Rough figures, taken from calculations and perturbed at random

Formula	Symmetry	Case	Theory	Remark	Result
monoclinic ZrO2	-	Si_Zr-F_i complex	approximate HSE06	some electrons of Si_Zr–F_i(-3) may be the host's own; Si_Zr–F_i can rearrange into a lower defect; some electrons of Si_Zr(-2) may be the host's own; F_i can rearrange into a lower defect	binding energy (positive if they attract) (Fermi level at the conduction band's bottom) 0.21 eV
alpha-Al2O3	R-3c	vacancy on the O sublattice and one Y atom in place of a host Al atom on neighbouring sites	approximate HSE06	-	position of the 0/-1 level above the VBM 6.33 eV
HfSiO4	-	Ag in interstitial configuration in charge state +1, zircon-type	approximate r2SCAN	-	migration barrier (along [0 0 1]) 0.17 eV
polar orthorhombic HfO2	-	nearest-neighbor pair of aluminum on the hafnium site and aluminum at a hafnium site	approximate HSE06	the host may rearrange around Al_Hf–Al_Hf(0)	binding energy of the complex formed via Al_Hf(0) + Al_Hf(0) → Al_Hf–Al_Hf(0) 1.74 eV
rock-salt MgO	-	one Sc atom in place of a host Mg atom directly beside one Ti atom in place of a host Mg atom	approximate HSE06	-	pair binding energy (Sc_Mg(0) + Ti_Mg(0) → Sc_Mg–Ti_Mg(0)) 0.78 eV
β-Si3N4	-	1NN complex of an extra O atom between lattice sites with O occupying one N site	approximate HSE06	-	transition level above valence band (-1/-3) 5.19 eV
zinc-blende InP	-	V_In defect and C at a site normally held by P on neighbouring sites	approximate HSE06	C_P–v_In(+3) can rearrange into a lower defect; C_P–v_In can rearrange into a lower defect; v_In(0) can rearrange into a lower defect; the host may rearrange around v_In(0); v_In can rearrange into a lower defect	binding energy (positive if they attract) (Fermi level at the valence band's top) 2.94 eV
alpha-quartz SiO2	P3221	sodium interstitial beside zirconium on the silicon site	approximate HSE06	-	binding energy (positive if they attract) (between neutral defects) 0.86 eV
β-Ga2O3	C2/m	interstitial Li atom directly beside one Li atom in place of a host Ga atom	approximate HSE06	-	CBM-referenced depth of ε(0/-1) 3.34 eV
tetragonal rutile SnO2	-	F on O's site next to a vacancy of Sn	approximate HSE06	the host may rearrange around F_O–v_Sn(+1); F_O–v_Sn can rearrange into a lower defect; v_Sn(0) can rearrange into a lower defect; the host may rearrange around v_Sn(0); v_Sn can rearrange into a lower defect	binding energy (positive if they attract) (F_O(+1) + v_Sn(0) → F_O–v_Sn(+1)) 1.37 eV
4H-SiC	-	silicon vacancy complexed with a vanadium dopant on a silicon site	approximate DFT-HSE06	vanadium_Si–v_Si can rearrange into a lower defect; v_Si can rearrange into a lower defect	association energy for vanadium_Si^- + V_Si^- → (vanadium_Si–V_Si)^2- (isolated defects minus complex) 0.45 eV
wurtzite AlN	-	first-neighbour pair formed by Si occupying one Al site and substitutional Mg on the Al site	approximate HSE06	-	location of ε(+1/0) above the valence band edge 0.25 eV
zinc-blende GaAs	F-43m	Se on the As site paired with a H atom at an interstitial site	approximate HSE06	-	energy released by the reaction Se_As(+1) + H_i(+1) → Se_As–H_i(+2) -0.3 eV
hexagonal GaN	-	1NN complex of Ge at a site normally held by Ga with interstitial N	approximate HSE06	-	pair binding energy (Ge_Ga(+1) + N_i(-1) → Ge_Ga–N_i(0)) 1.07 eV
wurtzite ZnO	-	S at an O site next to Sn replacing a Zn atom	approximate HSE06	-	E_B (neutral) -0.06 eV
litharge-type SnO	-	extra, interstitial H atom beside a missing Sn atom	approximate HSE06	-	reaction energy gain for v_Sn(-2) + H_i(+1) → v_Sn–H_i(-1) 1.89 eV
diamond-cubic Ge	Fd-3m	bismuth in place of one germanium atom paired with bismuth in place of one germanium atom	approximate HSE06	-	binding energy at E_F = the valence band's top -0.69 eV
zinc-blende GaP	F-43m	Zn_Ga-V_Ga complex	approximate HSE06	the host may rearrange around Zn_Ga–v_Ga(-2); Zn_Ga–v_Ga can rearrange into a lower defect; v_Ga can rearrange into a lower defect	binding energy (positive if they attract) (Fermi level at mid-gap) -0.32 eV
Si-I	-	Se substituting for Si paired with Zn on the Si site	approximate HSE06	-	+1/0 level, VBM-referenced -0.12 eV
hexagonal La2O3	-	1NN complex of the O vacancy with the F-on-O substitution	approximate HSE06	-	complex binding energy for total charge +1 0.14 eV
Si2N2O	Cmc21	F_O-V_N complex	approximate HSE06	F_O–v_N can rearrange into a lower defect; v_N can rearrange into a lower defect	stabilization energy of the pair in F_O(-1) + v_N(-1) → F_O–v_N(-2) 0.12 eV
HfZrO4	Pc	one W atom in place of a host Hf atom directly beside a single Si atom replacing Hf, an ordered alloy	approximate HSE06	-	binding energy (positive if they attract) (Si_Hf(0) + W_Hf(0) → Si_Hf–W_Hf(0)) 0.07 eV
cuprite Cu2O	-	nearest-neighbour configuration of the Cl-on-O substitution and the Mg_Cu substitutional defect	approximate HSE06	Cl_O–Mg_Cu can rearrange into a lower defect	binding energy (positive if they attract) (Fermi level at the valence band's top) -0.26 eV
C	-	interstitial Ru carrying total charge 0, diamond-cubic, unpaired electrons: 2	approximate r2SCAN	If the spin changes on the way, to 0 unpaired electrons, the barrier in r2SCAN could be as low as 4.01 eV; If the spin changes on the way, to 0 unpaired electrons, the barrier in HSE06 could be as low as 3.85 eV	activation energy for migration (in all three dimensions) 3.7 eV
BeO	-	interstitial Pt atom in charge state +2, wurtzite	approximate HSE06	-	diffusion barrier (in all three dimensions) 1.16 eV
Ti	P63/mmc	Re on Ti moving with a neighbouring V_Ti, hcp	approximate r2SCAN	-	activation energy for migration (within the (0 0 1) plane) 0.53 eV